Estimated by a model fitted to DFT

Crystal & Method & Remark & Interfacial work of separation [J m⁻²] \\
\hline
V$_{2}$GaC (0001) (P6$_{3}$/mmc)/La$_{3}$TaO$_{7}$ (100) (Cmcm) & ML-r2SCAN+rVV10 & this method failed a lab check: work of separation & 0.73 \\
Cmcm BaPd(111) on I4/mcm CoSn2(101) & ML-r2SCAN+rVV10 & - & 1.5 \\
Ti$_{3}$O (0001) (P$\bar{3}$1c)/Cu$_{3}$Ge (100) (Pmmn) & ML-r2SCAN+rVV10 & - & 3.86 \\
CaTiO$_{3}$ (001) (Pnma)/LaTaO$_{4}$ (001) (P2$_{1}$/c) & ML-r2SCAN+rVV10 & - & 1.33 \\
RuB$_{2}$ (110) (Pmmn)/BiFeO$_{3}$ (11$\bar{2}$0) (R3c) & ML-r2SCAN+rVV10 & this method failed a lab check: work of separation & 2.39 \\
Fd-3m LaNi2(100) on P63/mmc Sr(10-10) & ML-r2SCAN+rVV10 & - & 1.52 \\
LaMg$_{2}$ (111) (Fd$\bar{3}$m)/LiGa (100) (Fd$\bar{3}$m) & ML-r2SCAN+rVV10 & - & 1.74 \\
P21/m Ir4Si5(10-1) on Fd-3m NdMg2(111) & ML-r2SCAN+rVV10 & - & 3.05 \\
Ca(111) on LaScO3(010) (orthorhombic perovskite structure) & ML-r2SCAN+rVV10 & this method failed a lab check: a work of adhesion's change between two substrates & 1.82 \\
ZrB$_{2}$ (0001) (P6/mmm)/ZrO$_{2}$ (111) (Fm$\bar{3}$m) & ML-r2SCAN+rVV10 & this method failed a lab check: work of separation & 2.26 \\
Pd (111) (Fm$\bar{3}$m)/MnO$_{2}$ (110) (P4$_{2}$/mnm) & ML-r2SCAN+rVV10 & this method failed a lab check: work of separation & 1.71 \\
Cmcm ScGe(111) on Pnma PdSi(011) & ML-r2SCAN+rVV10 & - & 2.02 \\